Crystal  Space group  Case  Theory  Remark  Result
monoclinic vanadia  P2<sub>1</sub>/m  Si<sub>V</sub> defect  an ML model of the study of a defect (r2SCAN+rVV10, against HSE06's band edges)  further charges may be stable  defect's formation energy in mid-gap, under the growth that favours it 2.24 eV
hexagonal chromium disilicide  P6<sub>2</sub>22  H<sub>i</sub> defect, optimal growth conditions for forming the defect  ML-r2SCAN with HSE06 band edges  further charges may be stable  formation energy with Fermi level in mid gap 2.55 eV
ThW6S8  R-3  interstitial S, in the growth that favours it most  ML-r2SCAN+rVV10 with HSE06 band edges  further charges may be stable  formation energy with Fermi level in mid gap 2.25 eV
hexagonal lithium calcium phosphate  P6<sub>1</sub>  N<sub>O</sub> defect, optimal growth conditions for forming the defect  ML-r2SCAN with HSE06 band edges  further charges may be stable  formation energy with Fermi level in mid gap 1.47 eV